Calculated results with some random noise added

| compound | space group | system | functional | remark | result |
|---|---|---|---|---|---|
| indium phosphide | - | (Zn_In + Se_P) complex | approximate HSE | - | binding energy E_b (positive = bound) for Se_P• + Zn_In′ ⇌ (Se_P–Zn_In)× 0.39 eV |
| aluminum nitride | - | (S_N + Ge_Al) complex | approximate HSE | - | binding energy E_b (positive = bound) for Ge_Al′ + S_N× ⇌ (Ge_Al–S_N)′ 0.81 eV |
| hafnon (hafnium silicate) | - | (Y_Hf + Si_Hf) complex | approximate HSE | - | binding energy E_b (positive = bound) for Si_Hf• + Y_Hf′ ⇌ (Si_Hf–Y_Hf)× 1.06 eV |
| SiGe | F-43m | B migration by the interstitial mechanism, ordered zinc-blende, charge +1 | approximate HSE | - | three-dimensional migration energy 0.84 eV |
| GaSb | F-43m | Si migration by the interstitial mechanism, zinc-blende, charge 0 | approximate HSE | - | three-dimensional migration energy 0.38 eV |
| monoclinic HfO2 | P21/c | Sr on Hf's site next to Sr on Hf's site | approximate HSE | the host may rearrange around Sr_Hf–Sr_Hf(-2) | (−2/−4) thermodynamic transition level above the valence band edge 2.18 eV |
| cuprite cuprous oxide | - | (N_O + N_O) complex | approximate HSE | - | binding energy E_b (positive = bound) for N_O′ + N_O× ⇌ (N_O–N_O)′ -0.21 eV |
| SnO2 | P42/mnm | P migration by the interstitial mechanism, rutile, charge +3 | approximate r²SCAN | At the lowest form or the saddle a carrier is only weakly bound, and spreads over much of the supercell | migration energy (E_m) parallel to [0 0 1] 1.75 eV |
| cubic Y2O3 | Ia-3 | Hf on Y's site next to interstitial H | approximate HSE | - | binding energy E_b (positive = bound) for Hf_Y• + H_i′ ⇌ (Hf_Y–H_i)× 0.11 eV |
| α-Al2O3 | R-3c | Ge on Al's site next to Zr on Al's site | approximate HSE | - | (−1/−2) thermodynamic transition level above the valence band edge 6.64 eV |
| GeO2 | P42/mnm | Zn migration by the interstitial mechanism, rutile, charge +2 | approximate r²SCAN | - | migration energy (E_m) parallel to [0 0 1] 0.11 eV |
| InGaZnO4 | P2/m | interstitial O next to interstitial O, an ordered alloy | approximate HSE | - | (+2/0) thermodynamic transition level below the conduction band edge 1.94 eV |
| magnesium oxide | - | (V_O + B_Mg) complex | approximate HSE | B_Mg–v_O can rearrange into a lower defect | (+1/0) thermodynamic transition level above the valence band edge 5.56 eV |
| silicon | - | (Sn_Si + Ga_Si) complex | approximate HSE | - | (0/−1) thermodynamic transition level above the valence band edge 0.33 eV |
| cubic zinc sulfide | - | (V_Zn + V_Zn) complex | approximate HSE | v_Zn–v_Zn(0) can rearrange into a lower defect; v_Zn–v_Zn can rearrange into a lower defect | binding energy E_b (positive = bound) for neutral defects 0.91 eV |
| 4H-SiC | P63mc | C on Si's site next to a vacancy of Si | approximate HSE | C_Si–v_Si can rearrange into a lower defect | (0/−1) thermodynamic transition level above the valence band edge 1.84 eV |
| cadmium telluride | - | (Cl_Te + As_Te) complex | approximate HSE | the host may rearrange around As_Te–Cl_Te(+2) | (+2/0) thermodynamic transition level below the conduction band edge 1.44 eV |
| gallium nitride | - | (N_i + S_N) complex | approximate HSE | - | (+1/0) thermodynamic transition level above the valence band edge 0.46 eV |
| CaF2 | Fm-3m | Na on Ca's site next to a vacancy of F | approximate HSE | - | binding energy E_b (positive = bound) for Na_Ca′ + V_F× ⇌ (Na_Ca–V_F)′ 0.39 eV |
| zinc oxide | - | (Li_Zn + In_Zn) complex | approximate HSE | Li_Zn probably holds its hole too weakly here | binding energy E_b (positive = bound) for In_Zn• + Li_Zn′ ⇌ (In_Zn–Li_Zn)× 0.26 eV |
| germanium | - | (H_i + V_Ge) complex | approximate HSE | - | (−1/−2) thermodynamic transition level above the valence band edge 0.49 eV |
| bixbyite In2O3 | Ia-3 | Zn on In's site next to Zn on In's site | approximate HSE | - | binding energy E_b (positive = bound) for E_F = E_v + E_g/2 0.59 eV |
| monoclinic ZrO2 | P21/c | Ge on Zr's site next to Ge on Zr's site | approximate HSE | - | binding energy E_b (positive = bound) for n-type limit, E_F = E_c -0.34 eV |
| bixbyite scandium oxide | Ia-3, #206 | Cu interstitial migration, charge state +1 | approximate r²SCAN | - | three-dimensional migration energy 0.17 eV |